Ga2MgGeP4 in Pmn2_1, orthorhombic, temperature: 300 | ML-r2SCAN+D4 | average lattice thermal conductivity κL at 300 K without isotope scattering (Boltzmann transport equation, r2SCAN): 34 W/m·K
In2AgSc3Se8 in Cmc2_1, orthorhombic | ML-DFT (r2SCAN) | average lattice thermal conductivity κL at 300 K without isotope scattering (Boltzmann transport equation, r2SCAN): 1.23 W/m·K
CaAl9PtO15(TlO3) in C2 | ML-DFT (r2SCAN) | average lattice thermal conductivity κL at 300 K without isotope scattering (Boltzmann transport equation, r2SCAN): 5.3 W/m·K
RbGaCr2O8 in C2/m, at 300 K | ML-DFT (r2SCAN) | lattice thermal conductivity without isotope scattering: 1.42 W/m·K
Tc3CaO4F6 in R3, rhombohedral, 300 K | ML-DFT (r2SCAN) | lattice thermal conductivity without isotope scattering: 3.9 W/m·K
SrAgCuSiTe4 in P1 | ML-DFT (r2SCAN) | average lattice thermal conductivity κL at 300 K without isotope scattering (Boltzmann transport equation, r2SCAN): 0.49 W/m·K
MgSe in F-43m | ML-DFT (r2SCAN) | average lattice thermal conductivity κL at 300 K without isotope scattering (Boltzmann transport equation, r2SCAN): 30.0 W/m·K
RuCrSrBaO6 in P6_3mc, hexagonal, 300 K | ML-DFT (r2SCAN) | lattice thermal conductivity without isotope scattering: 3.02 W/m·K
Y2SrSe4 in Cmcm, orthorhombic, 300 K | ML-r2SCAN+rVV10 | lattice thermal conductivity without isotope scattering: 2.28 W/m·K
CuSrSbOSe2 in P2_1/m, monoclinic | ML-DFT (r2SCAN) | average lattice thermal conductivity κL at 300 K without isotope scattering (Boltzmann transport equation, r2SCAN): 1.01 W/m·K
Al2Te2Se in Imm2, at 300 K | ML-r2SCAN+rVV10 | lattice thermal conductivity without isotope scattering: 7.0 W/m·K
MgAg2GeTe4 in I-4, tetragonal, 300 K | ML-r2SCAN+rVV10 | lattice thermal conductivity without isotope scattering: 0.86 W/m·K
Ru2NiIn2Se7O in R-3, rhombohedral, temperature: 300 | ML-r2SCAN+rVV10 | average lattice thermal conductivity κL at 300 K without isotope scattering (Boltzmann transport equation, r2SCAN): 4.1 W/m·K
ScGeSbO6 in P4_2nm, tetragonal, 300 K | ML-DFT (r2SCAN) | lattice thermal conductivity without isotope scattering: 20.7 W/m·K
LiPbVO4 in R3c, at 300 K | ML-r2SCAN+U | lattice thermal conductivity without isotope scattering: 1.29 W/m·K
BaMgAs2O8 in P-3, trigonal, 300 K | ML-r2SCAN+U | lattice thermal conductivity without isotope scattering: 1.60 W/m·K